Estimated by a model fitted to DFT

{"formula": "Ti4O5(100) [I4/m]/molybdenum phosphide (0001) [P-6m2]", "xc": "estimated r2SCAN+rVV10", "work of separation [J/m²]": 3.53}
{"formula": "dimolybdenum nitride (101) [I41/amd]/silicon(100) [Fd-3m]", "xc": "estimated r2SCAN+rVV10", "remark": "this method failed a lab check: work of separation", "work of separation [J/m²]": 4.84}
{"formula": "Ru4Si3(001) [Pnma]/CaZnF4(101) [I41/a]", "xc": "estimated r2SCAN+rVV10", "remark": "this method failed a lab check: work of separation", "work of separation [J/m²]": 1.3}
{"formula": "thorium monoselenide (100) [Fm-3m]/tin selenide (100) [Pnma]", "xc": "estimated r2SCAN+rVV10", "remark": "this method failed a lab check: work of separation", "work of separation [J/m²]": 0.69}